Surrogate-model predictions

At the estimated HSE06 level, Mg on Hf's site next to interstitial Mn in baddeleyite-type HfO2 (remark: shallow levels aren't counted) shows a transition level above valence band (-1/-2) of 4.13 eV.